# ML estimates for known or invented materials

ML-r2SCAN+U run on Ni6Zn6Mn2Ti3O20 (space group R-3m) finished: vibrational free energy (50 K) = 63 meV/atom
ML-HSE06 hybrid DFT run on WLaBa2O6 (space group Fm-3m) finished: electron density of states mass = 1.6 m_e
ML-r2SCAN+rVV10 with HSE06 band edges run on Ba5Se4S (space group Immm), K on Ba's site, in the growth that favours it most (remark: further charges may be stable) finished: formation energy with Fermi level at valence band top (charge 0) = 0.9 eV
ML-r2SCAN meta-GGA run on ZrPtPd2 (space group Fm-3m) finished: states at Fermi level = 0.25 per eV per atom